Note: every value here is a machine-learned estimate of the named method's result; none was calculated or measured. Some random noise has been added.

The estimated r2SCAN prediction for the minimum segregation energy (interface minus semiconductor interior, at the most favourable site) of ZrGe2 on Ge(001) with one C atom in an interstitial position at the interface (remark: an idealized interface) is -3.4 eV.
The table lists the estimated r2SCAN dopant segregation energy for one Au atom in an interstitial position at the interface of Ni2Ge on Ge(110) (remark: an idealized interface) as -2.48 eV.
The estimated r2SCAN value of the dopant segregation energy for an interstitial Al atom at the buried interface of LaZn-covered Si(001) (remark: an idealized interface) is -3.26 eV.
If you need the bulk-to-interface transfer energy (dopant energy at the best interface site minus that in the semiconductor) for a single Ti interstitial in the interfacial region of CoSi2/Ge(110) (remark: an idealized interface), estimated r2SCAN gives about -3.98 eV.
Evaluating the segregation energy (energy change on moving the dopant from inside the semiconductor to its most stable interface site) for the V (bcc)/Si(110) heterointerface hosting Li at an interstitial site (remark: an idealized interface) with estimated r2SCAN gives about -0.45 eV.
If estimated r2SCAN is used for an interstitial Nb atom located at the SiGe(001)/Ti5Si3 (Mn5Si3 type) boundary (remark: an idealized interface), the resulting segregation energy (minimum dopant energy over interface sites minus its energy within the semiconductor) is about -2.14 eV.
Turning to one Ti atom in an interstitial position placed at the NiGe-on-Si(110) interface (remark: an idealized interface), the estimated r2SCAN interface segregation energy (referenced to the dopant inside the semiconductor, negative if the best interface site attracts it) amounts to -1.7 eV.
Note that the estimated r2SCAN interfacial segregation energy (energy at the preferred interface site, taking the semiconductor interior as zero) for a substitutional C atom at the Si(110) face beneath a layer of Cr3Ga (relaxed from COD 1524415) (remark: an idealized interface) is -0.6 eV.
Result for an interstitial Sc atom at the plane of contact between HfGe (FeB type) and Si(110) (remark: an idealized interface), estimated r2SCAN level, energy of segregation (dopant at the optimal interface site minus dopant in the semiconductor): about -2.9 eV.
The estimated r2SCAN data give the segregation energy per dopant atom for an interface between Sn and Si(110) containing an extra Pt atom between lattice sites (remark: an idealized interface) as -2.4 eV.
Checked the estimated r2SCAN dopant segregation energy (best interface site relative to the semiconductor interior, negative if the interface is preferred) for the amorphous Ta0.7La0.3O2.2/Si(001) heterointerface hosting substitutional P on the Si site (remark: an idealized interface; a learned potential made the glass) and got -0.4 eV.
In estimated r2SCAN, the energy of segregation (dopant at the optimal interface site minus dopant in the semiconductor) associated with an extra Ni atom between lattice sites at the interface that Ge(001) forms with YGa (relaxed from COD 2310244) (remark: an idealized interface) is -2.19 eV.
Estimated r2SCAN puts the interfacial segregation energy for Se occupying one Ge site at the plane of contact between LaSi and Ge(110) (remark: an idealized interface) at about -3.0 eV.
For the Zn-on-Ge substitution at the interface between Sr and Ge(001) (remark: an idealized interface), the best-site segregation energy (interface minus semiconductor interior) at the estimated r2SCAN level of theory is -0.97 eV.
Based on estimated r2SCAN, the dopant segregation energy for the Zn-on-Si substitution at the interface between Hf5Ge3 and SiGe(001) (remark: an idealized interface) is estimated at -1.5 eV.
